Learned estimates of DFT results (not first-principles results):

compound  symmetry  case  functional  energy of formation [eV]
La4Bi7Te3PtS  C2/m  Va_Te^0 center, Te-rich  ML-r2SCAN+rVV10  2.4
Y2HfCo5Si2  C2/c  neutral Co vacancy, Co-rich  ML-r2SCAN meta-GGA  0.9
LiNbS3  C2/m  Va_Nb^0 center, Nb-rich  ML-r2SCAN meta-GGA  5.6
Ca2ZnO3  C2/c  neutral Ca vacancy, Ca-rich  ML-r2SCAN meta-GGA  8.0
Li2CaUSe4  Cm  Va_Ca^0 center, Ca-rich  ML-r2SCAN meta-GGA  5.4
Nd3YO6  R-3  Va_Y^0 center, Y-rich  ML-r2SCAN meta-GGA  13.9
Sc2GeO5  C2/c  neutral Ge vacancy, Ge-rich  ML-r2SCAN meta-GGA  9.8
Al2SiS  I-42d  Va_S^0 center, S-rich  ML-r2SCAN+rVV10  4.3
Sr3GaN3  R-3  Va_N^0 center, N-rich  ML-r2SCAN meta-GGA  1.3
CdS  P6_3mc  Va_S^0 center, S-rich  ML-r2SCAN+rVV10  3.0
TaCoNiZn  F-43m  Va_Zn^0 center, Zn-rich  ML-r2SCAN meta-GGA  2.2
Sc6IrSe2  P-62m  Va_Ir^0 center, Ir-rich  ML-r2SCAN meta-GGA  3.1